# Neural-network predictions (not first-principles results)

[ML-r2SCAN] Sc3Al5Ag (space group Pm-3m): permittivity at 633 nm (ε1) = 0
[ML-r2SCAN] V6In2Ge2B3 (space group P-42m): permittivity at 633 nm (ε1) = 8
[ML-r2SCAN] Pb2MnIn (space group Pmmn): permittivity at 633 nm (ε1) = -15
[ML-r2SCAN] LaHfCuGa2 (space group I-4m2): permittivity at 633 nm (ε1) = 1